Estimates from a network trained on simulations:

Q: What does ML-r²SCAN+rVV10 give for amorphous Ge38Se56Te6 (remark: a learned potential made the glass)?
A: The elastic modulus (E) is 20 GPa.

Q: What does ML-r²SCAN+rVV10 give for amorphous Ga0.79Al0.21O1.5 (remark: a learned potential made the glass)?
A: The elastic modulus (E) is 124 GPa.

Q: What does ML-r²SCAN+rVV10 give for amorphous Mo62Ge38 oxide (remark: a learned potential made the glass)?
A: The elastic modulus (E) is 40 GPa.

Q: What does ML-r²SCAN+rVV10 give for amorphous Zn40Se38Si22 oxide (remark: a learned potential made the glass)?
A: The elastic modulus (E) is 53 GPa.

Task: estimate the ML-r²SCAN+rVV10 result for amorphous B55W23Ge22 oxide (remark: a learned potential made the glass).
Answer: elastic modulus (E) 33 GPa

Q: What does ML-r²SCAN+rVV10 give for amorphous Ge21S49Se30 (remark: a learned potential made the glass)?
A: The elastic modulus (E) is 12 GPa.

Q: What does ML-r2SCAN give for amorphous Co68Hf10Y22 (remark: a learned potential made the glass; the modulus is about 15% above a fully relaxed glass's)?
A: The elastic modulus (E) is 88 GPa.

Q: What does ML-r²SCAN+rVV10 give for amorphous Ga0.75Zn0.25O1.375 (remark: a learned potential made the glass)?
A: The elastic modulus (E) is 105 GPa.

Task: estimate the ML-r²SCAN+rVV10 result for amorphous Mg89Co11 oxynitride with 49% N (remark: a learned potential made the glass).
Answer: elastic modulus (E) 116 GPa

Task: estimate the ML-r²SCAN+rVV10 result for amorphous Te0.8Al0.2O1.9 (remark: a learned potential made the glass).
Answer: elastic modulus (E) 49 GPa

Q: What does ML-r²SCAN+rVV10 give for amorphous Sn0.28In0.26Al0.25Hf0.21O1.745 (remark: a learned potential made the glass)?
A: The elastic modulus (E) is 132 GPa.

Q: What does ML-r²SCAN+rVV10 give for amorphous N93B7 oxide (remark: a learned potential made the glass)?
A: The elastic modulus (E) is 37 GPa.

Q: What does ML-r²SCAN+rVV10 give for amorphous Sb9Sr54Se37 (remark: a learned potential made the glass)?
A: The elastic modulus (E) is 35 GPa.

Task: estimate the ML-r2SCAN result for amorphous Co75Ti16Zr9 (remark: a learned potential made the glass; the modulus is about 15% above a fully relaxed glass's).
Answer: elastic modulus (E) 139 GPa

Q: What does ML-r²SCAN+rVV10 give for amorphous Ge15Sb19Se44Si22 (remark: a learned potential made the glass)?
A: The elastic modulus (E) is 25 GPa.

Task: estimate the ML-r²SCAN+rVV10 result for amorphous Si94Zr6 oxynitride with 76% N (remark: a learned potential made the glass).
Answer: elastic modulus (E) 210 GPa

Q: What does ML-r²SCAN+rVV10 give for amorphous Hf76W24 oxide (remark: a learned potential made the glass)?
A: The elastic modulus (E) is 104 GPa.

Task: estimate the ML-r²SCAN+rVV10 result for amorphous In62Sn33Ge5 oxide (remark: a learned potential made the glass).
Answer: elastic modulus (E) 113 GPa

Q: What does ML-r²SCAN+rVV10 give for amorphous Sn48S43W9 oxide (remark: a learned potential made the glass)?
A: The elastic modulus (E) is 61 GPa.

Q: What does ML-r²SCAN+rVV10 give for amorphous Si55Y25B13Mo7 oxide (remark: a learned potential made the glass)?
A: The elastic modulus (E) is 70 GPa.

Q: What does ML-r²SCAN+rVV10 give for amorphous B17Ba40C19N24 (density 2.764 g/cm³) (remark: a learned potential made the glass)?
A: The elastic modulus (E) is 70 GPa.

Task: estimate the ML-r²SCAN+rVV10 result for amorphous Ti0.9H0.1 (density 2.286 g/cm³) (remark: a learned potential made the glass).
Answer: elastic modulus (E) 100 GPa

Q: What does ML-r²SCAN+rVV10 give for amorphous B17Ge15Te68 (remark: a learned potential made the glass)?
A: The elastic modulus (E) is 22 GPa.

Task: estimate the ML-r²SCAN+rVV10 result for amorphous Ge10P9S11Te70 (remark: a learned potential made the glass).
Answer: elastic modulus (E) 19 GPa